# Approximate values from a learned model for possibly hypothetical materials

At the ML-r2SCAN level, the BaPdS₄Sn (110) surface (I4/mcm) shows a surface energy per unit area of 0.35 J/m2.

At the ML-r2SCAN level, the SbSn₂Y₃Zr₂ (011) surface (Cmcm) shows a surface energy per unit area of 1.25 J/m2.

At the ML-r2SCAN level, the Be₂GaRu₂ (110) surface (P4/mbm) shows a surface energy per unit area of 2.28 J/m2.

At the ML-r2SCAN level, the Cr₂Mo₃ (112̄0) surface (R3̄m) shows a surface energy per unit area of 2.81 J/m2.

According to ML-r2SCAN, the (0001) surface of potassium scandium molybdate (KScMo₂O₈) (P3̄m1) has a surface energy per unit area of 0.26 J/m2.

At the ML-r2SCAN level, the MgMoSc₂ (103) surface (Pmmm) shows a surface energy per unit area of 1.23 J/m2.

At the ML-r2SCAN+rVV10 level, the (110) surface of cobalt antimony sulfide (CoSbS) (P2₁/c) shows a surface energy per unit area of 1.22 J/m2.

According to ML-r2SCAN, the (010) surface of Li3AlAs2 (Ibam) has a surface energy per unit area of 0.41 J/m2.

According to ML-r2SCAN+rVV10, the Se₁₆V₁₁ (100) surface (P1̄) has a surface energy per unit area of 0.58 J/m2.

At the ML-r2SCAN+rVV10 level, the BiCd₂O₆Sb (0001) surface (R3̄) shows a surface energy per unit area of 0.85 J/m2.

At the ML-r2SCAN level, the Fe₂V₄W₃Zn (101̄0) surface (P6) shows a surface energy per unit area of 2.79 J/m2.

According to ML-r2SCAN, the B₁₂Ge₃Hf₂Sc₂Ta₁₅ (010) surface (Amm2) has a surface energy per unit area of 2.83 J/m2.

At the ML-r2SCAN level, the (10-11) surface of Hf5ZrN6 (P3m1) shows a surface energy per unit area of 2.18 J/m2.

At the ML-r2SCAN level, the (100) surface of C14H12N2NiO2 (P21/c) shows a surface energy per unit area of 0.06 J/m2.

At the ML-r2SCAN level, the Mo₂NiRu (101̄4) surface (R3m) shows a surface energy per unit area of 2.80 J/m2.

At the ML-r2SCAN+rVV10 level, the (20-1) surface of Mg2NbN3 (C2/c) shows a surface energy per unit area of 1.33 J/m2.

At the ML-r2SCAN level, the (100) surface of AlAs (Pa-3) shows a surface energy per unit area of 0.63 J/m2.

At the ML-r2SCAN level, the (010) surface of Sr3Ga2O6 (Cmc21) shows a surface energy per unit area of 0.85 J/m2.

At the ML-r2SCAN+rVV10 level, the Ba₃BiRh (110) surface (Pm3̄m) shows a surface energy per unit area of 0.52 J/m2.

At the ML-r2SCAN+rVV10 level, the (0001) surface of AgCeCu2Se6 (R-3) shows a surface energy per unit area of 0.32 J/m2.

According to ML-r2SCAN+rVV10, the SSe₂Tl₆ (001) surface (C2/m) has a surface energy per unit area of 0.25 J/m2.

According to ML-r2SCAN, the Ca₃Pt₂ (001) surface (P4/mbm) has a surface energy per unit area of 0.81 J/m2.

According to ML-r2SCAN, the FeNiPt (100) surface (I4mm) has a surface energy per unit area of 2.24 J/m2.

At the ML-r2SCAN level, the LiSSi (101̄7) surface (R3̄m) shows a surface energy per unit area of 0.52 J/m2.